Machine-learning estimates, not calculations

Task: estimate the ML-HSE06 result for the nearest-neighbour pair of Y on the Sc sublattice and La at a site normally held by Sc in cubic Sc2O3 (Ia-3) (remark: shallow levels aren't counted).
Answer: location of ε(0/-2) above the valence band edge 5.57 eV